Estimates from a network trained on simulations for materials that may not exist

With ML-r2SCAN+rVV10, we obtain for ScSnSe2 [P2/c, #13] a cohesive energy with spin-orbit coupling of 4.40 eV/atom.

With ML-r2SCAN+rVV10, we obtain for Mn3BaS4 [Pbcm, #57] a transverse sound speed of 2.36 km/s.

With ML-r2SCAN, we obtain for SnIn8Mg2 [P4/mmm, #123] a Poisson ratio of 0.423.

With ML-r2SCAN+rVV10 shifted to the HSE06 gap, we obtain for BaNa2SrTe5Pb2Se2 [R3, #146] a refractive index at long wavelengths of 3.10.